Machine-learning estimates, not calculations

1. Ac(110) (Fm-3m)/Re(10-11) (P63/mmc) interface: ML-estimated r2SCAN+rVV10 interface separation energy 2.83 J/m^2
2. SrHfO3(101) (Pnma)/LaSeF(10-10) (P63/mmc) interface: ML-estimated r2SCAN+rVV10 interface separation energy 1.1 J/m^2